Output of a DFT surrogate for known or invented materials (not simulated directly)

amorphous 75.1SiO2·19ZrO2·5.8Nb2O5 was studied in ML-r²SCAN+rVV10 (remark: a learned potential made the glass), where its mass per unit volume equals 2.92 g cm⁻³.
LaBa2N6F3 (space group #4) was studied in ML-r2SCAN meta-GGA, where its predicted electronic band gap equals 2.52 eV.